The numbers that follow are not calculations or measurements: all are machine-learned estimates of what the specified method would give. Some random noise has been added.

Going by ML-estimated HSE06, the trapping energy (energy released when the neutral cluster binds one more neutral interstitial) for the defect in Si-I made by adding the Na_i defect to a monovacancy with three As substituted in its first shell should be 2.7 eV.
For a system consisting of Bi on In's site next to Zr on In's site in bixbyite In2O3 (Ia-3), the ML-estimated HSE06 E_bind (neutral defects, energy released on pairing) is 0.37 eV.
In ML-estimated r2SCAN, the segregation energy (dopant energy at the best interface site minus that inside the semiconductor) associated with an extra Li atom between lattice sites at the interface between Cd and Si(111) (remark: an idealized interface) is -0.6 eV.
Note on a defect pair of a hafnium interstitial defect and a sulfur substitutional on nitrogen in wurtzite GaN: binding energy E<sub>b</sub> (positive = bound) for neutral defects with ML-estimated HSE06 is -0.4 eV.
For Nb_i-Hf_i in 4H-SiC, ML-estimated HSE06 gives the binding energy (positive if they attract) (between neutral defects) as 3.24 eV.
Property: bulk-to-interface segregation energy; system: Ga substituting for Si at the interface that Si(001) forms with Sc (remark: an idealized interface); ML-estimated r2SCAN value: about -0.98 eV.
The segregation energy (minimum dopant energy over interface sites minus its energy within the semiconductor) that ML-estimated r2SCAN assigns to an interstitial Na atom at an interface site in the Mo3Si/SiGe(110) stack (remark: an idealized interface) is about -0.8 eV.
ML-estimated r2SCAN interfacial segregation energy for one N atom in place of a host Ge atom where V5Si3 meets Ge(001) (remark: an idealized interface): -3.41 eV.
ML-estimated r2SCAN predicts the interface segregation energy for one Ga atom in place of a host Si atom sitting between the Ca film and the Si(111) surface (remark: an idealized interface) to be -0.9 eV.
